A fitted model's guesses for possibly hypothetical materials:

| crystal | symmetry | functional | result |
|---|---|---|---|
| Co$_4$ZrN$_5$ | #123 | ML-r2SCAN | root-mean-square Fermi velocity 3.40 ×10⁵ m/s |
| ZnW$_{11}$ | #191 | ML-r2SCAN | N(E$_F$) 0.385 per eV per atom |